Surrogate-model predictions

crystal; space group; case; theory; remark; result
monoclinic ZrO2; P21/c; nearest-neighbor pair of a scandium atom occupying a zirconium site and a Li_Zr substitution; ML-HSE06; shallow levels aren't counted; thermodynamic -1/-2 level above the valence band 1.42 eV
4H-SiC; -; Be-for-Si substitution complexed with vanadium in an interstitial position; ML-estimated HSE06; shallow levels aren't counted; charge-state transition level (0/-1) referenced to the VBM 2.49 eV